ML-r2SCAN predicts that the (100) Cu<sub>2</sub>BeSiSe<sub>2</sub>S<sub>2</sub> surface [C2, #5] has an ionization potential of 4.8 eV.

ML-r2SCAN predicts that the (123) NaOsO<sub>4</sub> surface [I4<sub>1</sub>/a, #88] has an ionization potential of 5.6 eV.